Wherever a method is named below, the value is a machine-learned estimate of what it would give, not a calculation or measurement. Some random noise has been added.

Density functional theory with ML-HSE06 puts the trapping energy (energy released when the neutral cluster binds one more neutral interstitial) for interstitial Ni bound to a single AsV defect in Ge at 3.2 eV.
For the association energy (energy released on pairing, with all species neutral) for a pair of adjacent defects in germanium comprising Ni occupying one Ge site and the Fe_i defect, the ML-HSE06 value is 2.0 eV.
[ML-HSE06] The association energy (energy released on pairing, with all species neutral) for a single S atom replacing Ge paired with a single Zn interstitial at nearest-neighbour distance in germanium is 2.0 eV.
Our ML-HSE06 estimate of the neutral binding energy (referenced to the two isolated neutral defects, positive if pairing is favoured) for a single C atom replacing Ge adjacent to one O atom in an interstitial position in Ge (Fd-3m) is about 1.0 eV.
In ML-HSE06, the full dissociation energy (cost of separating the cluster into a vacancy and individual dopants, all neutral) associated with the MgS2V cluster in Si is 7.8 eV.
The ML-HSE06 value of the incremental interstitial binding energy for O at an interstitial site added to the N4V complex in Ge (Fd-3m) (remark: all defects neutral) is 1.5 eV.
Estimated total binding energy (energy released on assembling the neutral cluster from isolated neutral defects) for the vacancy-dopant cluster SeZnV in Ge (ML-HSE06): 3.1 eV.
Within ML-HSE06, the binding energy (energy released when two neutral defects form a neutral pair) for an interstitial C atom with the Cr_Si substitutional defect as its nearest neighbour in SiGe, ordered as zinc blende (the real alloy is random) comes to 2.31 eV.
The ML-HSE06 functional places the binding energy (separated minus paired, all defects neutral) for the Co interstitial and Ga substituting for Si side by side in SiGe at 1.2 eV.
Using ML-HSE06, we find that the pairing energy (isolated neutral defects minus neutral pair, positive if bound) for one F atom in an interstitial position next to a substitutional Sr atom in silicon is 2.3 eV.
Within ML-HSE06, the sequential binding energy (energy with which the preformed neutral cluster holds one further neutral interstitial) for a vacancy decorated with four Mg on adjacent substitutional sites in Si with the Hf interstitial attached comes to about 2.6 eV.
Our ML-HSE06 estimate of the binding energy for the nearest-neighbour pair of the Al_i defect and substitutional Ti in germanium (remark: all defects neutral) is 1.60 eV.
With exchange and correlation described by ML-HSE06, the total neutral-cluster binding energy for a vacancy decorated with one C and one Ga on adjacent substitutional sites in germanium is 0.83 eV.
For a system consisting of Si containing the Li_i defect attached to a dopant-vacancy complex of composition C3V, the ML-HSE06 trapping energy (energy released when the neutral cluster binds one more neutral interstitial) is 3.0 eV.
As for the defect in Ge (Fd-3m) made by adding one Al atom in an interstitial position to a complex of one vacancy and four As on adjoining lattice sites, the capture energy (drop in energy on adding one neutral interstitial to the neutral cluster) with ML-HSE06 comes out at 3.7 eV.
Based on ML-HSE06, the interstitial trapping energy (energy before capture minus energy after, neutral charge states throughout) for a dopant-vacancy complex of composition Te3V in silicon after capturing the N interstitial is estimated at about 1.87 eV.
Using ML-HSE06, we find that the pairing energy (isolated neutral defects minus neutral pair, positive if bound) for the nearest-neighbour pair of Al on the Si sublattice and an extra Ti atom between lattice sites in Si is 1.38 eV.
